Estimates for ideal, clean interfaces

Compound; Theory; Remark; Work of separation [J/m²]
V₃B₂(201) on a MgB₂(10-10) substrate; surrogate r2SCAN+rVV10; -; 5.08
Fm-3m Al(111) on Pm-3m YPt3(100); surrogate r2SCAN+rVV10; -; 4.49
Sr(0001) on a hexagonal Si₃N₄(10-10) substrate; surrogate r2SCAN+rVV10; this method failed a lab check: work of separation; 2.5
LiZn(110) on a MgB₇(011) substrate; surrogate r2SCAN+rVV10; this method failed a lab check: work of separation; 2.64
TaN(10-10) [P-62m] on a BaSiN₂(010) substrate; surrogate r2SCAN+rVV10; this method failed a lab check: work of separation; 1.03
P-3m1 Ag2F(01-11) on R-3m Tl2O(0001); surrogate r2SCAN+rVV10; this method failed a lab check: work of separation; 0.74
ZrTe₅(010) on an AlAs(111)A substrate; surrogate r2SCAN+rVV10; this method failed a lab check: work of separation; 0.42
Pnnm In4Se3(010) on F-43m InP(110); surrogate r2SCAN+rVV10; -; 0.5